Output of a DFT surrogate for real and hypothetical materials (not calculations)

Calculations on a Zn2PN3 (100) (Cmc2_1)/Ca2ZnN2 (110) (I4/mmm) heterostructure with ML-r2SCAN+rVV10 with HSE06 band edges yield a valence band lineup (film measured from the substrate) of -0.37 eV. Calculations on a GeTe (110) (Fm-3m)/TiS2 (0001) (P-3m1) heterostructure with ML-r2SCAN+rVV10 with HSE06 band edges yield a valence band lineup (film measured from the substrate) of 0.46 eV.